Estimates, from a fitted model

Columns: ML-estimated hardness [gigapascals]; ML-estimated rigidity modulus [GPa]; ML-estimated atomic volume [Å³]; ML-estimated formation energy [eV/atom]
titanium chromium sulfide (Ti2CrS) [P63/mmc] | 6.1 80 14.45 -0.78
zirconium aluminum germanide (Zr3AlGe) | 8.5 69 19.95 -0.71
Pd0.96Pt0.02Bi0.9996V0.0204Ag0.03Se0.94S0.02 | 2.70 27 22.3 -0.38
Zr2AsSe | 5.1 65 20.0 -1.4
tantalum niobium germanide (Ta0.83Nb0.17Ge) | 7.4 90 16.63 -0.36
Te2Pt2Pb2S3 | 1.20 18 24.2 -0.39
Co2Mn0.273Ce0.637Si0.93 | 8.4 69 14.22 -0.56
YbNiAu [Pnma] | 3.09 35 17.91 -0.53
Ga(NiB)2 | 11.4 90 9.47 -0.29
yttrium dysprosium hydride (Y0.2Dy0.8H1.9) [Fm-3m] | 3.85 56 11.86 -0.75
Ba2Ti4N2O15 | 3.22 32 13.01 -2.5
Y0.77Nb0.23C | 12.3 100 14.76 -0.62
ScRh3B0.6C0.4 | 8.7 90 13.33 -0.72
Ag6Sb5 | 1.44 17 22.7 0.01
terbium zinc silver sulfide (TbZnAgS3) | 2.20 29 20.9 -1.3
PH4N3 | 1.69 13 9.05 -0.36